## CaPd3Ag2 intermetallic (C2/m)
ML-DFT (r2SCAN) results
plasma frequency: 4.0 eV

## K4LaNb5O15 (C2/m)
ML-DFT (r2SCAN) results
plasma frequency: 3.2 eV

## Mg2Ag6Ga3 (P-1)
ML-DFT (r2SCAN) results
plasma frequency: 5.6 eV

## YZr4Ir5 intermetallic (P4/mmm)
ML-DFT (r2SCAN) results
plasma frequency: 5.0 eV

## aluminum strontium niobium oxide Al2Sr3Nb4O13 (I4/mmm)
ML-r2SCAN, from the Fermi surface results
mean free-carrier plasma frequency ωpl: 3.3 eV

## Sc2PtCu2 intermetallic (Immm)
ML-DFT (r2SCAN) results
plasma frequency: 4.2 eV

## Sn10B30Mo2W3 (P3)
ML-DFT (r2SCAN) results
intraband plasma energy at the r2SCAN level: 2.7 eV

## VIr2Al8 (Immm)
ML-DFT (r2SCAN) results
plasma frequency: 2.7 eV

## MgBeFe3Co2B3 (P4mm)
ML-DFT (r2SCAN) results
plasma frequency: 3.2 eV

## ScPt3Sn2 (Cmmm)
ML-DFT (r2SCAN) results
plasma frequency: 4.5 eV

## Cr2MoRu6Au3O3 (P-1)
ML-DFT (r2SCAN) results
plasma frequency: 2.8 eV

## ZrPt3 intermetallic (Pm-3m)
ML-r2SCAN, from the Fermi surface results
mean free-carrier plasma frequency ωpl: 2.4 eV

## AlV4Cr2W (Im-3m)
ML-DFT (r2SCAN) results
plasma frequency: 3.4 eV

## NiOsTe4 (P21/c)
ML-DFT (r2SCAN) results
plasma frequency: 1.4 eV

## Mn2Fe5Ni2W4 intermetallic (P4/mmm)
ML-DFT (r2SCAN) results
plasma frequency: 2.9 eV

## Y2IrZn intermetallic (P2_1/m)
ML-DFT (r2SCAN) results
plasma frequency: 3.5 eV